# Properties predicted by machine learning (not calculations)

According to ML-r2SCAN+rVV10, C22H13IO2 in P-1 has a hole mass of 7.4 m_e.
At the ML-r2SCAN meta-GGA level, nickel containing dissolved chromium at 400 kelvin shows a free energy of segregation to grain boundaries of -0.20 eV.
At the ML-HSE06 hybrid DFT level, an As self-interstitial in Al₂₇AsP₂₆ in F4̄3m (remark: further charges may be stable) shows a transition level above valence band (+1/0) of 1.31 eV.
According to ML-r2SCAN meta-GGA, TlBa3In2O3 in Pmma has a predicted band gap of 0.00 eV.
According to ML-r2SCAN+rVV10 with HSE06 band edges, a Ca self-interstitial in CaTe in R3m (at the defect's most favorable μ limit) (remark: further charges may be stable) has a formation energy with Fermi level in mid gap of 1.30 eV.
At the ML-r2SCAN meta-GGA level, Be₁₆Cd₁₅O₁₆PtSe₁₆ in P1 shows a shear modulus of 35.0 GPa.
According to ML-r2SCAN meta-GGA, MnPdRuSn in P3̄m1 has a predicted band gap of 0.00 eV.
According to ML-r2SCAN meta-GGA, Y2CuSn3 in Fmmm has an energy of formation of -0.53 eV per atom.
At the ML-r2SCAN meta-GGA level, hafnium boron lead oxide glass (Hf₀.₄₅B₀.₃₁Pb₀.₂₄O₁.₆₀₅) (remark: a learned potential made the glass) shows a static dielectric constant of 15.5.
At the ML-r2SCAN meta-GGA level, Ta3Ti2C6 in Cmmm shows a predicted band gap of 0.00 eV.
According to ML-r2SCAN+rVV10 with HSE06 band edges, monolayer PtTe2 on Sc(10-10) (remark: this method failed a lab check) has an electron barrier of 1.28 eV.
At the ML-r2SCAN+rVV10 level, a (001)-oriented surface of GeNb₂O₇ in Pnna shows a surface energy of 0.91 J/m².
According to an ML model of the study of adsorption in HSE06 (starting from r2SCAN+rVV10's structures), the (100) surface of Hf3PdGe7 in Pnma has an adsorption energy of H by HSE06 of -0.34 eV.
At the ML-HSE06 hybrid DFT level, a neutral O vacancy in K6Sc2Ti3SnS6O7 in P-42m (O-rich) shows a defect formation energy of 6.13 eV.
According to ML-r2SCAN meta-GGA, Al₂GaMgPd₄ in R3̄m has an energy of formation of -0.82 eV per atom.
According to ML-r2SCAN+rVV10, LaAgBi2O5 in P3m1 has an energy of formation of -1.76 eV per atom.
According to ML-r2SCAN meta-GGA, DyO₃Sm in P3m1 has an electronic permittivity by r2SCAN of 4.08.
According to ML-r2SCAN meta-GGA, a (121)-oriented surface of Mg₂O₄Si in Imma has an ionization potential of 5.96 eV.
At the ML-r2SCAN meta-GGA level, La3YGaAg2 in Im-3 shows a plasma frequency of 2.22 eV.
According to ML-r2SCAN and r2SCAN+rVV10, Bi₂GeO₄ in Pnma has a static permittivity of 27.7.
At the ML-HSE06 hybrid DFT level, KMo₂NdO₈ in C2/c (remark: 4f levels left out) shows a predicted band gap of 4.78 eV.
According to ML-r2SCAN+rVV10, AsBr₄Li in P2/m has a mean electron mass of 0.48 electron masses.
According to ML-r2SCAN+rVV10 with HSE06 band edges, vanadium (110)/orthorhombic perovskite-structured calcium titanate (100) has an electron barrier of -0.01 eV.
At the ML-r2SCAN meta-GGA level, a (114)-oriented surface of N₇O₃₀Pb₃Sr₂₈Th₇ in I4/mmm shows a surface energy of 0.72 J/m².
According to ML-r2SCAN with HSE06 band edges, a N self-interstitial in Ba₃C₆N₆S₂Se₄ in P1̄ (remark: further charges may be stable) has a transition level above valence band (+1/0) of 0.98 eV.
At the ML-HSE06 hybrid DFT level, GaO₆OsY₂ in R3̄ shows a predicted band gap of 1.96 eV.
At the ML-r2SCAN meta-GGA level, boron tungsten hafnium oxide glass (B₀.₅₁W₀.₃₃Hf₀.₁₆O₂.₀₇₅) (remark: a learned potential made the glass) shows a static dielectric constant of 7.31.
At the ML-HSE06 hybrid DFT level, Y3AlS6 in Pmmn shows a predicted band gap of 2.37 eV.
According to ML-r2SCAN+rVV10, Np₂PaSe₃Te₆ in C2/m has a plasma frequency of 1.12 eV.
According to ML-r2SCAN+rVV10, amorphous Sn51Ga27Si16Al6 oxide (remark: a learned potential made the glass) has a Young's modulus of 116 GPa.
At the ML-r2SCAN meta-GGA level, the Ta₃Sb/aluminum nitride (101̄0) contact shows an interface energy of 2.31 J/m².
At the ML-HSE06 hybrid DFT level, the (100) surface of Zn2BeTe3 in Cmc21 (from the bulk band edges) shows an ionization potential of 5.61 eV.